A fitted model's guesses

Q: What does ML-r2SCAN meta-GGA give for Si9Ni7Pt6 [P42/nmc]?
A: The avg. Im ε_inter for λ from 800 to 2500 nm is 27.5.

Task: estimate the ML-r2SCAN meta-GGA result for orthorhombic Tl₄La₃Si₄ [Immm].
Answer: avg. Im ε_inter for λ from 800 to 2500 nm 41.4

Q: What does ML-r2SCAN meta-GGA give for monoclinic Rh₆Ni₂₄La₉Sr₇ [Pm]?
A: The avg. Im ε_inter for λ from 800 to 2500 nm is 41.9.

Task: estimate the ML-r2SCAN meta-GGA result for CoRuAs [P-62m].
Answer: avg. Im ε_inter for λ from 800 to 2500 nm 36.6

Task: estimate the ML-r2SCAN meta-GGA result for cubic Os₄PdP₁₂ [Im-3].
Answer: avg. Im ε_inter for λ from 800 to 2500 nm 13.6

Task: estimate the ML-r2SCAN meta-GGA result for orthorhombic Ir₃Fe₉Zr₂₀Mg₆ [C222].
Answer: avg. Im ε_inter for λ from 800 to 2500 nm 47.1

Task: estimate the ML-r2SCAN meta-GGA result for Mg2ScSe3 [P-3m1].
Answer: avg. Im ε_inter for λ from 800 to 2500 nm 2.7

Q: What does ML-r2SCAN meta-GGA give for orthorhombic Ga₂AlIr₂NiHf₃ [Amm2]?
A: The avg. Im ε_inter for λ from 800 to 2500 nm is 27.0.

Q: What does ML-r2SCAN meta-GGA give for tetragonal Mg₂Na₂Ba [P4/nmm]?
A: The avg. Im ε_inter for λ from 800 to 2500 nm is 31.2.

Q: What does ML-r2SCAN meta-GGA give for tetragonal V₅TiCa₃Sr₃Ba [P4/nmm]?
A: The avg. Im ε_inter for λ from 800 to 2500 nm is 31.4.

Q: What does ML-r2SCAN meta-GGA give for tetragonal ordered Mg₀.₈Hg₀.₂ [I-4m2]?
A: The avg. Im ε_inter for λ from 800 to 2500 nm is 69.8.

Q: What does ML-r2SCAN meta-GGA give for monoclinic Al₄Rh₂La₃ [C2/m]?
A: The avg. Im ε_inter for λ from 800 to 2500 nm is 41.0.

Task: estimate the ML-r2SCAN meta-GGA result for Mn4CoCu6Pd3Pt2 [P63/mmc].
Answer: avg. Im ε_inter for λ from 800 to 2500 nm 38.0

Task: estimate the ML-r2SCAN meta-GGA result for rhombohedral Hf₂Ge₂Te₂Pd₃O₂ [R-3].
Answer: avg. Im ε_inter for λ from 800 to 2500 nm 15.2

Q: What does ML-r2SCAN meta-GGA give for tetragonal Cu₃FeAl₂Zr [I4/mmm]?
A: The avg. Im ε_inter for λ from 800 to 2500 nm is 38.1.

Task: estimate the ML-r2SCAN meta-GGA result for orthorhombic Rh₁₆PtNi₇Fe₈Nb₃₂ [Pmm2].
Answer: avg. Im ε_inter for λ from 800 to 2500 nm 62.1